# A fitted model's guesses for possibly hypothetical materials

With ML-PBEsol, we obtain for a neutral vacant N site in ScGa₄N₅ [Pmn2₁, orthorhombic] (in the nitrogen-rich limit) a formation energy of 3.17 eV.

Calculations on KN₃H [P1, triclinic] with ML-HSE06 yield an electronic permittivity of 2.32.

Calculations on the InGaSb (43.75% In)/CdMgSe (12.5% Cd) heterojunction, strained to Zn₀.₅Cd₀.₅Te (001) with ML-HSE06 + spin-orbit coupling (remark: this method failed a lab check) yield a hole barrier from the first layer into the second of 2.02 eV.

Calculations on a-Si₀.₈₄Ca₀.₁Al₀.₀₆O₁.₂₉₁N₀.₃₈₆ with ML-r2SCAN+rVV10 (remark: a learned potential made the glass) yield a formation energy of -2.52 eV/atom.

Calculations on ZrCrBi₂ (1 1 2) [P4/nmm, tetragonal] with ML-r2SCAN+rVV10 yield a surface energy of 0.76 J/m2.

With ML-HSE06 on a learned potential's paths, we obtain for Be vacancy hopping in Sr₁₀Be₃O₉ [P3m1, trigonal] (ion charge: 2, path: the easiest) a migration barrier of 1.99 eV.

Calculations on P63/mmc C(0001) on Pmc21 AlGaN2(010) [wurtzite (10-10)], fit 3 with ML-r2SCAN+rVV10 with HSE06 band edges (remark: this method failed a lab check) yield an electron barrier of 2.34 eV.

Calculations on LiAc₂TaS₆ (101̄1) [R3̄, rhombohedral] with an ML model of the study of adsorption in HSE06+D4 (starting from r2SCAN's structures) yield an adsorption energy of S by HSE06+D4 of 0.16 eV.

With ML-r2SCAN+rVV10, we obtain for Si₇H₁₄ClN₁₀O₆Pr [P1̄, triclinic] an electron effective mass of 0.58 m_e.

With ML-r2SCAN+rVV10, we obtain for Nb₂Ni₅Te₆ [P1̄, triclinic] a bulk modulus of 49.1 GPa.

With ML-r²SCAN, we obtain for amorphous ZrO₂ with a crystalline NbWC₂ metal gate (remark: a learned potential made the glass) a unrelaxed work of separation of 1.62 J/m².

Calculations on amorphous Si78Ca15Al7 oxynitride with 59% N with ML-r2SCAN+rVV10 (remark: a learned potential made the glass) yield a Young's modulus of 155 GPa.